Task: estimate the ML-r²SCAN result for CaBa2Sb2 [P-3m1].
Answer: vibrational free energy at 1000 K -550 meV atom⁻¹

Q: What does ML-r²SCAN+rVV10 give for RbNbFe$_3$Cl$_{15}$ [Cc, No. 9]?
A: The vibrational free energy at 1000 K is -429 meV atom⁻¹.

Task: estimate the ML-r²SCAN result for Sr2GdMg2RuO8 [P4/mbm].
Answer: vibrational free energy at 1000 K -244 meV atom⁻¹

Task: estimate the ML-r²SCAN result for SrZr$_2$Fe$_2$Si$_5$ [I4/mmm, No. 139].
Answer: vibrational free energy at 1000 K -309 meV atom⁻¹

Task: estimate the ML-r²SCAN result for Ti$_6$Nb$_2$SiB$_7$ [Imm2, No. 44].
Answer: vibrational free energy at 1000 K -160 meV atom⁻¹

Task: estimate the ML-r²SCAN+rVV10 result for HfF$_4$ [I$\bar{4}$3m, No. 217].
Answer: vibrational free energy at 1000 K -258 meV atom⁻¹

Task: estimate the ML-r²SCAN result for LaYCu$_2$Se$_2$S$_2$ [Cc, No. 9].
Answer: vibrational free energy at 1000 K -432 meV atom⁻¹

Task: estimate the ML-r²SCAN result for Zr5Ge2C3 [R-3m].
Answer: vibrational free energy at 1000 K -274 meV atom⁻¹

Task: estimate the ML-r²SCAN+rVV10 result for Sr$_3$BiO$_3$F$_3$ [Pnma, No. 62].
Answer: vibrational free energy at 1000 K -328 meV atom⁻¹

Q: What does ML-r²SCAN give for ZrCdSi$_3$S$_9$ [Pnma, No. 62]?
A: The vibrational free energy at 1000 K is -308 meV atom⁻¹.

Task: estimate the ML-r²SCAN+U result for FeTl$_2$O$_4$ [Imma, No. 74].
Answer: vibrational free energy at 1000 K -310 meV atom⁻¹

Q: What does ML-r²SCAN+rVV10 give for PdIn$_2$S$_4$ [I$\bar{4}$2m, No. 121]?
A: The vibrational free energy at 1000 K is -379 meV atom⁻¹.

Q: What does ML-r²SCAN give for Y2Fe(SeO4)2(TeO3)2 [P-1]?
A: The vibrational free energy at 1000 K is -236 meV atom⁻¹.

Q: What does ML-r²SCAN give for RbP$_3$O$_8$ [Pc, No. 7]?
A: The vibrational free energy at 1000 K is -166 meV atom⁻¹.

Task: estimate the ML-r²SCAN+rVV10 result for SrY$_2$Se$_4$ [Pnma, No. 62].
Answer: vibrational free energy at 1000 K -449 meV atom⁻¹

Task: estimate the ML-r²SCAN result for KSCN [Pnma, No. 62].
Answer: vibrational free energy at 1000 K -312 meV atom⁻¹